Surrogate-model predictions

The Cd_Si substitutional defect paired with the C_O substitutional defect at nearest-neighbour distance in alpha-quartz SiO2 (P3221) was studied in ML-predicted HSE06 (remark: shallow levels aren't counted), where its ε(-2/-3) referenced to the valence band edge equals 6.58 eV.
Within surrogate HSE06, Sb migration by the interstitial mechanism in Al2O3 (R-3c) (corundum, charge +3) is found to have an activation energy for migration of 3.01 eV.
A nearest-neighbor pair of a cobalt atom at an interstitial site and lutetium in place of one hafnium atom in monoclinic HfO2 was studied in surrogate HSE06 (remark: shallow levels aren't counted), where its transition level for +1/0 relative to the VBM equals 3.04 eV.
Within ML-predicted HSE06, Ge on Ga's site next to Mn on Ga's site in wurtzite GaN (P63mc) (remark: shallow levels aren't counted) is found to have a ε(+2/+1) above the valence band maximum of 0.41 eV.
Within ML-r2SCAN, Zr_i^+2 in SiC (4H) is found to have a rate-limiting migration barrier of 2.52 eV.
Within ML-HSE06, interstitially diffusing W with charge +3 in tetragonal ZrO2 is found to have a rate-limiting migration barrier of 2.45 eV.
Mobile interstitial Sb [+5] in SnO (tetragonal) was studied in ML-HSE06, where its migration energy equals 1.5 eV.
A complex of the Cl_O substitutional defect and substitutional S on the O site at nearest-neighbour separation in hexagonal La2O3 was studied in estimated HSE06, where its complex binding energy, Cl_O(-1) + S_O(0) → Cl_O–S_O(-1) equals 0.45 eV.
Within ML-estimated HSE06, a complex of a vacancy on the O site and interstitial Cu in β-Ga2O3 (C2/m) (remark: shallow levels aren't counted) is found to have an energy of the +1/-1 transition above the valence band top of 4.13 eV.
The Li_i defect and the V_B defect side by side in cubic BAs was studied in estimated HSE06, where its binding energy of the -1 complex equals 2.08 eV.
Within ML-predicted HSE06, the F interstitial and Ga on the Hf sublattice side by side in zircon-type HfSiO4 is found to have a fixed-charge binding energy for Ga_Hf(-1) + F_i(-1) → Ga_Hf–F_i(-2) of -0.23 eV.
A single Be atom replacing Ti in the first coordination shell of an interstitial Cr atom in rutile TiO2 was studied in estimated HSE06, where its binding energy (positive if they attract) (Be_Ti(0) + Cr_i(+3) → Be_Ti–Cr_i(+3)) equals 1.08 eV.
Within ML-predicted HSE06, the Li interstitial adjacent to the C interstitial in cubic diamond (C) is found to have a fixed-charge binding energy (q = -1) of 5.38 eV.
Within ML-estimated HSE06, the C_O-V_O pair in charge state +2 in rutile GeO2 is found to have a rate-limiting migration barrier of 2.59 eV.
A single Ni atom replacing Ga next to a single F interstitial in zinc-blende GaAs (F-43m) was studied in estimated HSE06, where its reaction energy gain for Ni_Ga(0) + F_i(-1) → Ni_Ga–F_i(-1) equals 0.23 eV.
Within ML-predicted r2SCAN, Zn on Si moving with a neighbouring V_Si in the +1 charge state in Si (Fd-3m) (diamond-cubic) is found to have an energy barrier for diffusion (excluding formation) of 1.29 eV.
The S_Ge-O_i pair in germanium was studied in estimated HSE06, where its binding energy (positive if they attract) (S_Ge(0) + O_i(0) → S_Ge–O_i(0)) equals 0.62 eV.
Na on Zn's site next to Zn on O's site in InGaZnO4 (P2/m) (an ordered alloy) was studied in ML-estimated HSE06 (remark: shallow levels aren't counted), where its transition level above valence band (+4/+3) equals 0.35 eV.
Within ML-HSE06, the first-neighbour pair formed by the Sn vacancy and W occupying one Sn site in rutile SnO2 (P42/mnm) is found to have a binding energy of the +2 complex of 1.33 eV.
Within ML-predicted HSE06, an extra Cl atom between lattice sites with one N atom in place of a host O atom as its nearest neighbour in bixbyite In2O3 (Ia-3) is found to have a binding energy associated with N_O(+3) + Cl_i(+1) → N_O–Cl_i(+4) of -0.8 eV.
Within ML-r2SCAN, Br on interstitial sites carrying total charge +1 in YF3 (orthorhombic) is found to have an energy barrier for diffusion (excluding formation) of 0.81 eV.
Within ML-estimated HSE06, substitutional Mg on the W site adjacent to the O-on-S substitution in bulk 2H-WS2 is found to have a binding energy (positive if they attract) (Fermi level at mid-gap) of 0.67 eV.
Zr occupying one La site immediately neighbouring Sr at a site normally held by Al in rhombohedral LaAlO3 was studied in ML-estimated HSE06, where its pair binding energy at total charge -1 equals 0.43 eV.
A defect pair of Fe in an interstitial position and vanadium in an interstitial position in w-AlN was studied in ML-hybrid DFT (HSE06), where its pairing energy (p-type limit, E<sub>F</sub> = E<sub>v</sub>, energy cost of separating the pair) equals -2.48 eV.